Output of a DFT surrogate for known or invented materials (not calculations)

At the ML-r²SCAN level, SrMn2Zn3 [P6/mmm] shows a ρ(300 K) of 40.9 uOhm cm.
According to ML-r²SCAN, TaHf5Ge4 [R3m] has a ρ(300 K) of 60 uOhm cm.
According to ML-r²SCAN, ScP (scandium monophosphide) [Fm-3m] has a ρ(300 K) of 16.6 uOhm cm.
At the ML-r²SCAN level, Sc2YNbMoIn [C2/m] shows a ρ(300 K) of 112 uOhm cm.
At the ML-r²SCAN level, Hf9InAl2 [P4/mmm] shows a ρ(300 K) of 55 uOhm cm.
According to ML-GGA-PBEsol, TbMn3Tl3Ni9 [R-3m] has a ρ(300 K) of 37.9 uOhm cm.
At the ML-r²SCAN level, Rh6Ni12Ga2Nb3Sc [Pm-3m] shows a ρ(300 K) of 34.5 uOhm cm.
At the ML-r²SCAN level, Sr3Al21Ga6Ag2Sn7 [I4/mmm] shows a ρ(300 K) of 29.9 uOhm cm.
According to ML-r²SCAN, BaB2C4 [Cmcm] has a ρ(300 K) of 25.7 uOhm cm.
At the ML-r²SCAN level, ScFeSi2 [Cmce] shows a ρ(300 K) of 49 uOhm cm.
According to ML-r²SCAN, Hg3V2Y15Te5 [Pnma] has a ρ(300 K) of 201 uOhm cm.
At the ML-r²SCAN level, V2Hf2C3 [R-3m] shows a ρ(300 K) of 24.2 uOhm cm.